Estimates for ideal, clean interfaces

With ML-r²SCAN+rVV10, we obtain for I4/mmm Sr4As2O(001) on Imm2 SrSi6N8(100) a work of separation W_sep of 2.04 J/m².

Calculations on NbGe₂ (101̄0) (P6₂22)/SrTiO₃ (110) (Pm3̄m) with ML-r²SCAN+rVV10 (remark: this method failed a lab check: work of separation) yield a work of separation W_sep of 1.61 J/m².

Calculations on Pd(111) on BiOCl(001) (matlockite structure) with ML-r²SCAN+rVV10 (remark: this method failed a lab check: a work of adhesion's change between two substrates) yield a work of separation W_sep of 0.6 J/m².

With ML-r²SCAN+rVV10, we obtain for Ca (001) in contact with TiSi₂ (111) (C54 type) (remark: this method has passed no lab check, and failed one on pairs that react) a work of separation W_sep of 1.99 J/m².

Calculations on KTbS₂ (0001) (R3̄m)/Rb₂PtCl₆ (110) (Fm3̄m) with ML-r²SCAN+rVV10 yield a work of separation W_sep of 0.3 J/m².

Calculations on Cmc21 MoP2(010) on Pna21 MgSiN2(100) with ML-r²SCAN+rVV10 (remark: this method failed a lab check: work of separation) yield a work of separation W_sep of 1.72 J/m².

Calculations on KTaO₃ (100) (Pm3̄m)/AgIn₅Se₈ (001) (P4̄2m) with ML-r²SCAN+rVV10 yield a work of separation W_sep of 0.42 J/m².

With ML-r²SCAN+rVV10, we obtain for Nb₃Pt (110) (Pm3̄n)/W (110) (Pm3̄n) a work of separation W_sep of 7.29 J/m².